CuBa<sub>2</sub>GeSi<sub>2</sub> (No. 69) by ML-r2SCAN => ρλ product along the best axis 78 ×10⁻¹⁶ Ω m²
intermetallic ScHfCo<sub>6</sub> (No. 1) by ML-r2SCAN => visible transmittance T<sub>vis</sub> at a film thickness of 10 nm 18.6 %